# Predictions of a model fitted to DFT (not calculations)

crystal	symmetry	system	functional	work function [eV]
RhPd7Pt4	P-3m1	(0001) surface	ML-r2SCAN	5.28
YScSeS	R3m	(11-20) slab	ML-r²SCAN+rVV10	2.93
Y2Ga2Al intermetallic	C2/m	(001) slab	ML-LDA	3.79
VPd2Au6	C2/m	(100) surface	ML-r2SCAN	4.90